Within ML-r2SCAN + spin-orbit coupling, Pt2TiO6 (Pbcn, orthorhombic) is found to have a conduction spin splitting of 0.0 meV.

PbPa2S6 (P-31m, trigonal) was studied in ML-r2SCAN + spin-orbit coupling, where its conduction spin splitting equals 0.0 meV.

LiAl2PN4 (Pmn21, orthorhombic) was studied in ML-r2SCAN + spin-orbit coupling, where its conduction spin splitting equals 0.0 meV.

In4Ga4Te3S9 (Cc) was studied in ML-r2SCAN + spin-orbit coupling, where its conduction spin splitting equals 1.1 meV.

AuInHfO5 (P4212, tetragonal) was studied in ML-r2SCAN + spin-orbit coupling, where its conduction spin splitting equals 3.1 meV.

SrSn2P2 (P-1, triclinic) was studied in ML-r2SCAN + spin-orbit coupling, where its conduction spin splitting equals 0.0 meV.

Within ML-r2SCAN + spin-orbit coupling, HfPbO4 (I41/amd, tetragonal) is found to have a conduction spin splitting of 0.0 meV.

LiHg2AlSe4 (I-4, tetragonal) was studied in ML-r2SCAN + spin-orbit coupling, where its conduction spin splitting equals 0.0 meV.